Rough figures, taken from calculations and perturbed at random.

The approximate DFT-HSE06 functional places the double donor level (2+/+) below E_c for a substitutional nitrogen impurity at the oxygen site neighboring interstitial copper (N_O–Cu_i) in corundum (aluminium oxide) at about 6.13 eV.
Applied to Au on Si's site next to Te on Si's site in diamond cubic Si (Fd-3m), approximate DFT-HSE06 gives the donor ionization energy (+/0) as about 0.59 eV.
When a substitutional gallium impurity at the silicon site neighboring a substitutional sulfur impurity at the oxygen site (GaSi–SO) in low quartz (silicon dioxide) is treated with approximate DFT-HSE06, the donor ionization energy (+/0) is 5.08 eV.
The approximate DFT-HSE06 data give the transition level (3+/+) below E_c for a substitutional nitrogen impurity at the oxygen site neighboring a substitutional yttrium impurity at the aluminum site (NO–YAl) in α-aluminium oxide (R-3c) (remark: the host may rearrange around N_O–Y_Al(+3)) as 7.33 eV.
Approximate DFT-HSE06 predicts the transition level (0/2-) below E_c for Be on Ga's site next to a vacancy of As in zinc-blende GaAs (F-43m) (remark: the host may rearrange around Be_Ga–v_As(-2)) to be 0.37 eV.
The approximate DFT-HSE06 acceptor level (0/-) below E_c for Li on Ga's site next to O on N's site in wurtzite GaN (P63mc) is about 2.69 eV.
As for a substitutional fluorine impurity at the oxygen site neighboring a silicon vacancy defect (FO–VSi) in ZrSiO4 (zirconium orthosilicate) (I41/amd) (remark: F_O–v_Si can rearrange into a lower defect), the transition level (0/3-) below E_c with approximate DFT-HSE06 comes out at 3.58 eV.
Entry for a substitutional yttrium impurity at the germanium site (YGe) in α-quartz germanium oxide (P3121) (remark: Y_Ge can rearrange into a lower defect; the host may rearrange around Y_Ge(+1); the host may rearrange around Y_Ge(+2); a lower state of Y_Ge(+2) may be missing): approximate DFT-HSE06 double donor level (2+/+) below E_c = about 5.39 eV.
